Machine-learning estimates, not calculations

We ran ML-estimated r²SCAN+rVV10 on Fd-3m YRh2(111) on R-3m CdCN2(01-12) (remark: this method failed a lab check: work of separation) and found that its work of separation is 1.64 J/m².
We ran ML-estimated r²SCAN+rVV10 on a Cu₂CdSnTe₄(001) [I4̄2m]/MgSe(100) [Fm3̄m] stack and found that its work of separation is 0.35 J/m².
When a HfIr₃(111) [Pm3̄m]/Bi₂Te₂Se(0001) [R3̄m] stack is calculated with ML-estimated r²SCAN+rVV10 (remark: this method failed a lab check: work of separation), the work of separation is 1.63 J/m².
When an Al₅C₃N(0001) [P6₃/mmc]/ZnWO₄(110) [P2/c] stack is calculated with ML-estimated r²SCAN+rVV10, the work of separation is 1.46 J/m².